Approximate values: calculated results with some random noise added.

The valence band offset Ev(Si0.75Ge0.25) − Ev(Si) that approximate HSE assigns to the interface between the Si0.75Ge0.25 film and the Si(001) substrate (remark: the alloy is an ordered stand-in) is 0.28 eV.
In approximate HSE, the valence band offset Ev(In0.5Al0.5P) − Ev(In0.5Ga0.5P) associated with the In0.5Al0.5P/In0.5Ga0.5P(001) interface is -0.36 eV.
At the approximate HSE level, the valence band offset Ev(In0.5Al0.5P) − Ev(In0.5Ga0.5P) for the In0.5Al0.5P/In0.5Ga0.5P(001) interface is about -0.3 eV.
With the approximate HSE functional, the valence band offset Ev(In0.5Ga0.5P) − Ev(GaAs) for the interface of In0.5Ga0.5P on GaAs(001) works out to -0.11 eV.
For a system consisting of the In0.5Ga0.5As/InP(001) interface, the approximate r²SCAN valence band offset Ev(In0.5Ga0.5As) − Ev(InP) is about 0.47 eV.
The approximate r²SCAN value of the valence band offset Ev(In0.5Ga0.5P) − Ev(GaAs) for the In0.5Ga0.5P/GaAs(001) interface is about -0.07 eV.
The approximate r²SCAN functional places the valence band offset Ev(Si0.75Ge0.25) − Ev(Si) for the interface between the Si0.75Ge0.25 film and the Si(001) substrate (remark: the alloy is an ordered stand-in) at 0.13 eV.
In approximate r²SCAN, the valence band offset Ev(Al0.5Ga0.5As) − Ev(GaAs) associated with the Al0.5Ga0.5As/GaAs(001) interface is about -0.07 eV.
Modelling the interface of In0.5Ga0.5P on GaAs(001) with approximate r²SCAN, one finds that the valence band offset Ev(In0.5Ga0.5P) − Ev(GaAs) is about -0.1 eV.
The value we adopt for the approximate HSE valence band offset Ev(In0.5Ga0.5As) − Ev(InP) of the In0.5Ga0.5As/InP(001) interface is 0.51 eV.
For the interface between the Si0.75Ge0.25 film and the Si(001) substrate (remark: the alloy is an ordered stand-in), the valence band offset Ev(Si0.75Ge0.25) − Ev(Si) at the approximate r²SCAN level of theory is 0.1 eV.
Property: valence band offset Ev(Si0.5Ge0.5) − Ev(Si); system: the interface between the Si0.5Ge0.5 film and the Si(001) substrate (remark: the alloy is an ordered stand-in); approximate HSE value: about 0.5 eV.
Estimated valence band offset Ev(GaAs) − Ev(Ge) for the interface of GaAs on Ge(001) (approximate r²SCAN): about -0.5 eV.
